# Neural-network predictions for possibly hypothetical materials

We ran ML-r²SCAN on Ga2Ir3Fe3 (#160) and found that its lattice vibrational free energy at 50 K is 31.9 meV atom⁻¹. When Zn4Nb4Si7 (#139) is calculated with ML-r²SCAN, the lattice vibrational free energy at 50 K is 43.1 meV atom⁻¹. We ran ML-r²SCAN on ScMg2SbO6 (#18) and found that its lattice vibrational free energy at 50 K is 72.7 meV atom⁻¹. When Ni2CaP2 (#194) is calculated with ML-r²SCAN, the lattice vibrational free energy at 50 K is 41.2 meV atom⁻¹. We ran ML-r²SCAN on Rb2NiSe2 (Ibam) and found that its lattice vibrational free energy at 50 K is 20.0 meV atom⁻¹. We ran ML-r²SCAN on ZnSr2S3 (#62) and found that its lattice vibrational free energy at 50 K is 31.4 meV atom⁻¹. When HgInCdBS5 (#38) is calculated with ML-r²SCAN+rVV10, the lattice vibrational free energy at 50 K is 43.0 meV atom⁻¹. We ran ML-r²SCAN on Pb3MgLa4O13 (#173) and found that its lattice vibrational free energy at 50 K is 52.0 meV atom⁻¹.